Estimates, from a fitted model

For each compound: ML-estimated Young's modulus [GPa]; ML-estimated α_L [ppm/K]; ML-estimated shear modulus [GPa]
Ti2V2In3N | 177, 11.4, 71
PrSi0.28Os2.72C | 229, 6.6, 90
AlGeMo6C4 | 280, 8.1, 110
SrHf6C5N8 | 221, 5.8, 90
HfSb2O7 | 250, 4.1, 100
Ni5Ge | 212, 12.9, 76
VGa | 195, 11.4, 79
Te2CSe | 21.2, 23.8, 8
AgCdPS4 | 44.7, 10.3, 17
Ti0.65Y0.0055Ta0.1045V0.24C | 467, 8.0, 200
Ta0.89V0.11C | 516, 7.3, 220
Li2PtGeO5 | 133, 12.5, 52
BaZrCN | 111, 9.2, 43
Ta0.1V0.9C | 464, 8.2, 210
Fe3.1Ge0.9N0.86 [I4/mcm] | 203, 13.0, 76
Y0.01Cd2.99Sb2 | 34.4, 18.8, 13
Cr2GaB2 | 339, 10.2, 140
Ba3In11PO22 | 133, 10.0, 51
V5GeB2 [I4/mcm, #140] | 369, 8.7, 160
Ti2AlC0.46N0.54 | 289, 8.2, 120
ScB2C2 | 273, 9.3, 110
Zr0.81Y0.19O1.926 | 221, 8.9, 80
Sc0.9Fe0.1 | 81, 11.7, 32
Ni4Sn1.65Sb10.35 | 106, 12.6, 40
GdGeRu2C | 182, 8.5, 72
Nb1.13Ca1.87 | 39.6, 15.8, 16
Os0.4Pt0.6 | 371, 6.6, 140
Er0.667Yb0.667Lu0.6403Gd0.0267Si2O7 [C2/m] | 190, 3.4, 68
Sn8Cu5 | 83, 17.8, 29
Pd4P3 | 105, 13.1, 38
NiTe8 | 44.7, 18.2, 17
TlPt5 | 164, 9.2, 60